Estimates, from a fitted model

# ML-estimated energy gap [electronvolts]; ML-estimated total thermal conductivity [W/(m K)]; ML-estimated melting point [K]
NaI3, 1.58, 0.56, 482
Cu2ZnSn0.09Si0.91Se4, 1.96, 1.98, 1236
Cs2WF6, 2.42, 1.39, 891
Cu2Zr0.97Hf0.03Se2S, 0.99, 1.06, 1274
SbGd24N41, 1.46, 4.19, 1789
Ca2Tb3As3O14, 5.03, 2.46, 1765
Rb5BaAgO4, 2.59, 0.75, 1002
Sn0.2Ge0.8S, 1.45, 0.96, 847
K3Ta2AsSe10.45S0.55, 1.56, 0.62, 911
Na2HgGeS4, 2.62, 0.95, 997
Al2RuO3(AsO4), 2.45, 5.3, 1497
MnCdSe2, 2.44, 2.87, 1439
Li2Ti3B2O10, 3.63, 3.94, 1418
GaSb0.08P0.92, 2.01, 26.9, 1503
Ga1.93Fe0.07O3, 4.34, 9.5, 1921
RbHf3ScS8, 1.78, 1.60, 1804
Na2SW2O10, 3.86, 1.98, 961
Sn0.9Si0.1F4, 6.49, 2.81, 690
Gd0.98Y0.02LaO3, 5.60, 1.99, 2469
PrAgOS, 2.47, 1.76, 1665
Mn(OCS)2, 3.40, 3.03, 792
Y3AlS6, 3.09, 1.88, 1692
indium(III) chloride, 5.10, 1.69, 681
TlSbSeS, 1.28, 0.79, 749